Estimates for ideal, clean interfaces

Within estimated r2SCAN+rVV10, hexagonal SrPd₅(0001) grown on cubic Pd₃Sn(111) is found to have a work of separation of 3.2 J m-2.

Within estimated r2SCAN+rVV10, a Ta(110)/C(001) (diamond type) stack (remark: this method failed its lab check) is found to have a work of separation of 4.5 J m-2.

MoSi2-type TaNi₂(110) grown on scheelite-type SrZnF₄(112) was studied in estimated r2SCAN+rVV10 (remark: this method failed a lab check: work of separation), where its work of separation equals 1.5 J m-2.

Within estimated r2SCAN+rVV10, CrB-type NiB(010) grown on rutile IrO₂(110) is found to have a work of separation of 1.8 J m-2.

a Fe(110)/HfO₂(101) (tetragonal zirconia type) stack was studied in estimated r2SCAN+rVV10 (remark: this method failed a lab check: a work of adhesion's change between two substrates), where its work of separation equals 1.8 J m-2.

orthorhombic CrB(111) grown on cubic TiRu(110) was studied in estimated r2SCAN+rVV10, where its work of separation equals 5 J m-2.